Machine-learning estimates, not calculations

## monoclinic ordered Hf$_{0.5}$Zr$_{0.5}$O$_2$ (Pc), Ag$_\text{Zr}$–H$_\text{i}$, ordered alloy phase
estimated HSE06 results
binding energy (positive if they attract) (Fermi level at mid-gap): 1.14 eV

## ferroelectric orthorhombic hafnium(IV) oxide, Te$_\text{O}$–Li$_\text{i}$
estimated HSE06 results
binding energy (positive if they attract) (between neutral defects): 0.47 eV

## 4H-carborundum, Ba$_\text{Si}$–Ti$_\text{Si}$
ML-estimated HSE06 results
binding energy (positive if they attract) (Ba_Si(0) + Ti_Si(0) → Ba_Si–Ti_Si(0)): 0.46 eV

## h-boron nitride, Ag$_\text{B}$–V$_\text{B}$
ML-predicted HSE06 results
binding energy (positive if they attract) (Ag_B(0) + v_B(-1) → Ag_B–v_B(-1)): 4.18 eV

## zinc-blende ZnSe (F-43m), In on Zn's site next to interstitial Ni
ML-predicted HSE06 results
binding energy (positive if they attract) (between neutral defects): 0.08 eV

## Si (elemental silicon), Al$_\text{Si}$–Au$_\text{Si}$
ML-estimated HSE06 results
binding energy (positive if they attract) (between neutral defects): 1.33 eV

## Ge (germanium), As$_\text{Ge}$–Li$_\text{i}$
ML-predicted HSE06 results
binding energy (positive if they attract) (As_Ge(+1) + Li_i(+1) + 2 e⁻ → As_Ge–Li_i(0)): 0.05 eV

## bixbyite In2O3 (Ia-3), Hf on In's site next to interstitial Na
ML-HSE06 results
binding energy (positive if they attract) (Hf_In(+1) + Na_i(+1) → Hf_In–Na_i(+2)): -0.32 eV

## wurtzite AlN (P63mc), Ca on Al's site next to W on Al's site
estimated HSE06 results
binding energy (positive if they attract) (Ca_Al(-1) + W_Al(-1) → Ca_Al–W_Al(-2)): -0.25 eV

## beta-gallium sesquioxide, B$_\text{Ga}$–Ge$_\text{Ga}$
ML-predicted HSE06 results
binding energy (positive if they attract) (B_Ga(+1) + Ge_Ga(+1) → B_Ga–Ge_Ga(+2)): -0.22 eV

## diamond (carbon), Ag$_\text{C}$–Al$_\text{C}$
ML-predicted HSE06 results
binding energy (positive if they attract) (Ag_C(0) + Al_C(-1) → Ag_C–Al_C(-1)): 3.33 eV

## low quartz (silicon(IV) oxide), Mg$_\text{Si}$–Nb$_\text{Si}$
estimated HSE06 results
binding energy (positive if they attract) (between neutral defects): 4.24 eV